Machine-learning estimates, not calculations

estimated r²SCAN+rVV10 gives ZrGe₂(001)/TaMoN(001) an interface separation energy of 1.5 J/m^2.
estimated r²SCAN+rVV10 predicts that NiSi₃P₄(100)/SrO(100) has an interface separation energy of 0.4 J/m^2.
estimated r²SCAN+rVV10 gives IrSi(011)/PbS(111) (remark: this method failed a lab check: work of separation) an interface separation energy of 0.8 J/m^2.
estimated r²SCAN+rVV10 predicts that MnPt(001)/AuSn(101̄0) has an interface separation energy of 2.4 J/m^2.
estimated r²SCAN+rVV10 gives Fm-3m Ir2P(100) on Pnma InSbS3(001) (remark: this method failed a lab check: work of separation) an interface separation energy of 2.3 J/m^2.
estimated r²SCAN+rVV10 gives PbS(100)/BaZrN₂(001) an interface separation energy of 1 J/m^2.
estimated r²SCAN+rVV10 gives TaNi₂(001)/Ta₂C(101̄0) an interface separation energy of 6 J/m^2.
estimated r²SCAN+rVV10 gives Pd(111) on CaWO4(001) (scheelite structure) (remark: this method failed a lab check: a work of adhesion's change between two substrates) a work of interfacial separation per unit area of 0.7 J/m^2.
estimated r²SCAN+rVV10 predicts that SrS(100)/Ba₂BiSbO₆(011̄2) has an interface separation energy of 0.7 J/m^2.
estimated r²SCAN+rVV10 gives LaCu₂(0001)/BP(111)B (remark: this method failed a lab check: work of separation) an interface separation energy of 2.3 J/m^2.
estimated r²SCAN+rVV10 predicts that C2/m Ni3Sn4(001) on Fm-3m NbC(100) has an interface separation energy of 1.8 J/m^2.
estimated r²SCAN+rVV10 predicts that Fm-3m Ni(110) on R-3c Al2O3(01-12) (remark: this method failed a lab check: work of separation) has an interface separation energy of 1.6 J/m^2.
estimated r²SCAN+rVV10 predicts that Ga(001)/Ge(111) (remark: this method failed a lab check: work of separation) has an interface separation energy of 1.5 J/m^2.
estimated r²SCAN+rVV10 gives Na(110) on PdCoO2(01−11) (delafossite structure) (remark: this method has passed no lab check, and failed one on pairs that react) a work of interfacial separation per unit area of 1.9 J/m^2.
estimated r²SCAN+rVV10 gives AgAlSe₂(101)/KCl(100) an interface separation energy of 0.4 J/m^2.
estimated r²SCAN+rVV10 predicts that polar orthorhombic ZrO₂(100)/Y₂Ti₂O₇(100) has an interface separation energy of 1.7 J/m^2.